Surrogate-model predictions for known or invented materials (not first-principles results).

[ML-r2SCAN on a learned potential's paths] tetragonal MgCu₂O₂ [I4₁/amd], copper diffusing interstitially, ion charge: 1, path: the easiest: diffusion barrier = 0.03 eV
[ML-HSE06 on a learned potential's paths] orthorhombic Rb₂CuAs [Cmcm], migration of the copper vacancy, ion charge: 1, path: the easiest: diffusion barrier = 1.12 eV
[ML-r2SCAN on a learned potential's paths] orthorhombic BaMgAgGa₂ [Imm2], migration of the silver vacancy, path: the easiest: diffusion barrier = 1.09 eV
[ML-r2SCAN on a learned potential's paths] monoclinic Sc₂Nb₂C₃ [C2/m], carbon diffusing interstitially, path: the easiest: diffusion barrier = 1.71 eV
[ML-r2SCAN on a learned potential's paths] IrGe2 [I4/mcm], Ir migration by the vacancy mechanism, path: the easiest: diffusion barrier = 2.11 eV
[ML-HSE06 on a learned potential's paths] orthorhombic BaTm₂NiO₅ [Immm], migration of the barium vacancy, ion charge: 3, path: the easiest: diffusion barrier = 2.38 eV
[ML-HSE06 on a learned potential's paths] monoclinic ordered Ba₃As₁.₅P₀.₅ [P2₁/c], arsenic diffusing interstitially, ion charge: 3, path: the easiest: diffusion barrier = 0.75 eV
[ML-HSE06 on a learned potential's paths] monoclinic LiB₂N₂H₁₁ [P2₁/c], migration of the nitrogen vacancy, ion charge: -3, path: the easiest: diffusion barrier = 1.06 eV
[ML-r2SCAN on a learned potential's paths] rhombohedral HoAl₇ZnAu₅ [R-3c], aluminum diffusing interstitially, path: the easiest: diffusion barrier = 0.84 eV
[ML-r2SCAN on a learned potential's paths] hexagonal Lu₅Si₃ [P6₃/mcm], migration of the lutetium vacancy, path: the easiest: diffusion barrier = 1.33 eV
[ML-r2SCAN on a learned potential's paths] tetragonal NiF₂ [I4₁/amd], nickel diffusing interstitially, ion charge: 2, path: the easiest: diffusion barrier = 0.94 eV
[ML-r2SCAN+U on a learned potential's paths] orthorhombic LaTiO₃ [Pnma], oxygen diffusing interstitially, ion charge: -2, path: the easiest: diffusion barrier = 0.26 eV